Estimates, from a fitted model

# ML-estimated atomic volume [Å³]; ML-estimated formation energy [eV/atom]; ML-estimated Debye temperature θ_D [kelvins]; ML-estimated bulk modulus [GPa]; ML-estimated Young modulus [GPa]
O1 Pd3 Pr1: 15.89 -1.32 250 136 124
Al5 Br4 Pr10: 28.3 -1.02 230 49.2 69
O39 Pr6 W10 (C2/c): 14.54 -2.71 290 70 82
CsMnH2WCO6: 14.26 -1.74 260 41.8 49.0
C4H2IO: 14.45 -0.05 200 11.1 15.1
Al1 F9 H2 O1 Sr3: 12.57 -3.52 360 57 70
Na2 P1 Se3: 25.4 -0.84 190 23.1 28.2
Br4 Cl7 Rb2 Ta1 Zn2: 30.1 -1.58 130 11.3 15.7
Al2 Mg1 O1 Si3: 16.97 -0.68 520 95 128
Sr2CdSi2S6O (P-421m): 22.7 -1.69 290 53 59
ScS2H7CClO8 (P2/c): 11.58 -1.38 320 21.9 26.8
Cr1 H3 K1 O8 S1: 12.31 -1.52 290 21.6 26.5
H14C4I2Cl2O: 13.26 -0.34 190 9.7 12.4
Al2Co3S2: 13.60 -0.64 480 120 182
Al2BrON3 (Cmmm): 16.46 -1.24 380 36.9 65
Cu1 La1 O4 Sr1: 13.32 -2.56 420 120 167
K2BaO2: 21.8 -1.94 270 40.1 52
Al6 Er2 Pt1 Si4 (R-3m): 19.30 -0.57 390 96 125
Y0.184Gd0.016La0.2Nd0.2Sm0.2Tb0.2B6: 10.21 -0.47 680 167 250
In1 Li1 Mo3 O12 Rb2: 17.14 -2.12 270 32.0 44.0
Cl19 Cs1 Ta6: 24.1 -1.54 180 23.3 34.7
Ce1 Pt2: 19.33 -1.05 220 159 168
Rh2 Sn1 Ti1: 15.32 -0.78 340 190 209
NaHoV4O12: 13.66 -2.65 390 79 82
Er8 Tl3: 27.3 -0.36 170 58 71
Al3 Ca3 Cl1 O9 Si1: 14.82 -3.38 500 92 100
Mg0.04Mn0.96 (Fm-3m): 12.55 -0.04 440 133 190
As4 H10 O20 Sr5: 12.02 -1.94 370 55 70
Na5Rb2EuF10: 15.98 -3.22 310 37.0 50.0
O5 S11 Sr6 V4: 21.0 -2.04 270 42.8 51
F1 Ge1 Li1 O4 Zn2: 11.49 -2.14 430 97 109
Ca3 In1: 34.7 -0.35 240 27.9 35.2